Surrogate-model predictions

The Lu–Sc complex (LuHf–ScHf) in polar orthorhombic hafnium(IV) oxide (space group Pca2$_1$) was studied in estimated HSE06, where its complex binding energy for Lu$_{\mathrm{Hf}}^{0}$ + Sc$_{\mathrm{Hf}}^{+}$ → (Lu$_{\mathrm{Hf}}$-Sc$_{\mathrm{Hf}}$)$^{+}$ (> 0 is attractive) equals 0.85 eV.

He diffusing interstitially in diindium trioxide (space group Ia$\bar{3}$) (bixbyite, 2+ charge state) was studied in estimated r2SCAN, where its migration barrier equals 1.16 eV.

B on Zr's site next to Te on O's site in HfZrO4 (space group Pc) (an ordered alloy) was studied in ML-HSE06 (remark: shallow levels aren't counted), where its (+/-) CTL above the VBM equals 2.42 eV.

The Br–Ti complex (BrO–TiAl) in sapphire (aluminum(III) oxide) was studied in ML-predicted HSE06 (remark: shallow levels aren't counted), where its (0/2-) CTL below the CBM equals 0.4 eV.